Values estimated by a neural network for materials that may not exist (not calculations):

tetragonal ordered Cu₃In₀.₈Al₀.₂S₄ [I-4] was studied in ML-r2SCAN+rVV10, where its cohesive energy Ec equals 3.94 eV/atom. Within ML-DFT-r2SCAN, orthorhombic AuPd₄Ti [Cmme] is found to have an abs. cross section per particle volume (small sphere in water, 400–700 nm) of 9.4 μm²/μm³. hexagonal OsSi₃U₂ [P6₃/mmc] was studied in ML-DFT-r2SCAN, where its fraction of incident sunlight absorbed by an opaque specimen equals 45.1 %. Within ML-r2SCAN+rVV10, rhombohedral BiRbSe₂ [R-3m] is found to have a cohesive energy Ec of 3.12 eV/atom.